ML-DFT (r2SCAN) predicts that Cd2GeP4 (Pnma) has a Pugh's ductility index (B/G) of 2.1.

ML-DFT (r2SCAN) gives Mo4Cr (I4/m) an Im ε_inter at ħω = 1.5 eV of 37.